Estimated by a model fitted to DFT

When a vacancy on the Zn sublattice with La at a site normally held by In as its nearest neighbour in crystalline InGaZnO4, with Ga and Zn ordered in rows is calculated with ML-HSE06, the stabilization energy of the pair in La_In(0) + v_Zn(-2) → La_In–v_Zn(-2) is 0.22 eV.

When the Sn_Ga substitutional defect directly beside Li at an interstitial site in zinc-blende GaAs (F-43m) is calculated with estimated HSE06 (remark: shallow levels aren't counted), the charge transition level (+2/0) below the conduction band minimum is 0.14 eV.

We ran surrogate HSE06 on a nearest-neighbor pair of a Li_Mo substitution and an In_Mo substitution in bulk 2H-MoS2 (remark: shallow levels aren't counted) and found that its 0/-1 transition level relative to the CBM (downward) is 1.31 eV.

We ran estimated HSE06 on a nearest-neighbor pair of substitutional Y on the Al sublattice and As in place of one Al atom in α-Al2O3 (R-3c) (remark: shallow levels aren't counted) and found that its -2/-3 ionization level above the VBM is 7.79 eV.

We ran estimated HSE06 on a P_N substitution next to Zn substituting for Al in wurtzite AlN (P63mc) and found that its complex binding energy for total charge 0 is 1.24 eV.

We ran estimated HSE06 on Se on S's site next to a vacancy of W in bulk 2H-WS2 and found that its complex binding energy, Se_S(0) + v_W(-3) → Se_S–v_W(-3) is 0.16 eV.

When the Si_O-Ta_Hf pair in monoclinic HfO2 is calculated with surrogate HSE06, the stabilization energy of the pair in Si_O(-2) + Ta_Hf(0) → Si_O–Ta_Hf(-2) is 0.73 eV.

When substitutional I on the O sublattice next to a vacancy on the In site in cubic In2O3 is calculated with ML-predicted HSE06, the binding energy (positive if they attract) (I_O(+1) + v_In(+2) → I_O–v_In(+3)) is 3.57 eV.